compound	space group	case	method	ionization potential [eV]
MgAlF5	C2/c	(110) surface plane	ML-r2SCAN	9.7
LiCu2O4	I41/a	(211) surface	ML-r2SCAN	6.2
Ca3FeI5	P-3m1	(0001) surface plane	ML-r²SCAN+rVV10	4.5
Mg5Be7As8	P-42m	(101) surface plane	ML-r²SCAN+D4	4.2
NAsO4	I4_1/a	(101) surface plane	ML-r2SCAN	8.1
Cu2Mg13O16	C2/m	(001) surface plane	ML-r²SCAN+U+rVV10	6.4
MgAs2N4	R-3	(01-12) surface	ML-r2SCAN	5.3
Ba2PtI2	R-3m	(01-18) surface plane	ML-r2SCAN	4.7